Neural-network predictions for known or invented materials.

Within ML-r2SCAN, amorphous Zr75Si15Cu10 (remark: a learned potential made the glass) is found to have an E_form of -0.23 eV per atom.
Within ML-HSE06, bismuth(III) chloride (BiCl3) (P21/m, monoclinic) is found to have a predicted Eg of 4.12 eV.
Ni9Si2Sb (P4/mmm) was studied in ML-r2SCAN, where its K0 equals 220 GPa.
Within ML-PBEsol, Y5Sn2Se5 (I4/mmm, tetragonal) is found to have a shear modulus μ of 39.9 GPa.
Within ML-r2SCAN+rVV10, BaLaTaO5 (P21/c, monoclinic) (remark: without LO-TO splitting) is found to have a maximum zone-center phonon frequency (no LO-TO splitting) of 824 cm⁻¹.
a-Al2O3 covered by LuNi was studied in ML-r2SCAN (remark: a learned potential made the glass), where its work per unit area to separate the interface without relaxation equals 2.96 J m-2.
Within ML-r2SCAN with HSE06's shift, amorphous Mo95Ca5 oxynitride with 52% N (remark: a learned potential made the glass; this method failed a lab check) is found to have a predicted Tauc bandgap Eg of 2.83 eV.
a-TiO2-HfO2-Ta2O5-SiO2 (molar ratio 47.8:30:11.1:11.1) was studied in ML-r2SCAN+rVV10 (remark: a learned potential made the glass), where its density ρ equals 6.12 g/cc.
the Li2C·2H2O (110) surface (Cmmm, orthorhombic) was studied in ML-r2SCAN+rVV10, where its surface energy σ equals 0.27 J m-2.
SiC2N4 (100) on top of CaCd2P2 (0001) was studied in ML-r2SCAN+rVV10 with HSE06 band edges, where its valence band offset Ev(SiC2N4) − Ev(CaCd2P2) equals -2.13 eV.
CaSnO3/Sr0.5Ca0.5ZrO3 on La0.5Y0.5ScO3(001) was studied in an ML model of a dielectric-dependent hybrid with spin–orbit coupling (remark: this method failed a lab check), where its conduction band offset Ec(Sr0.5Ca0.5ZrO3) − Ec(CaSnO3) equals 1.49 eV.
YIn in contact with AlGaN2 (0001) was studied in ML-r2SCAN with HSE06 band edges (remark: this method failed a lab check), where its Schottky barrier height for electrons equals 1.39 eV.
Mg2ThS4 (Imma) was studied in ML-r2SCAN, where its high-frequency dielectric constant equals 5.07.
the β-Ga2O3/β-AlGa0.75In0.25O3 heterojunction, coherently strained to (−201)-oriented β-Al1.25In0.5Ga0.25O3 was studied in an ML model of a dielectric-dependent hybrid with spin–orbit coupling (remark: this method failed a lab check), where its valence band offset Ev(β-Ga2O3) − Ev(β-AlIn0.25Ga0.75O3) equals 0.06 eV.
Within ML-r2SCAN+rVV10, K2Se (110) on top of La2TiO5 (100) (remark: this method failed a lab check) is found to have a work per unit area to separate the interface into two free surfaces of 0.89 J m-2.
Within ML-r2SCAN, LaScSnIr (Cmcm, orthorhombic) is found to have a plasma frequency of 2.78 eV.
Mg2Si2Ag4Se7S (I-42m, tetragonal) was studied in ML-HSE06, where its high-frequency dielectric constant equals 5.64.
R-3c InF3(01-12) on Pbca HfO2(010) was studied in ML-r2SCAN+rVV10 (remark: this method failed a lab check), where its work per unit area to separate the interface into two free surfaces equals 1.99 J m-2.
Within ML-r2SCAN+U, NbSbO5 (C2/m) is found to have an εs of 21.2.
Bi3CaSe6 (Cmc21, orthorhombic) was studied in ML-r2SCAN+rVV10, where its shear modulus μ equals 12.0 GPa.
amorphous Zr45Bi32Te14Mg9 oxide was studied in ML-r2SCAN with HSE06's shift (remark: a learned potential made the glass; this method failed a lab check), where its predicted Tauc bandgap Eg equals 3.74 eV.
Pt3InGa5 (Imm2, orthorhombic) was studied in ML-r2SCAN, where its plasma frequency equals 6.28 eV.
Within ML-DD-r2SCANH with spin-orbit coupling, TiZn3Sn2S2F12 (P21/m, monoclinic) is found to have a predicted Eg of 4.13 eV.
Y2GeP2O2 (P-4m2, tetragonal) was studied in ML-r2SCANh, where its εs equals 19.9.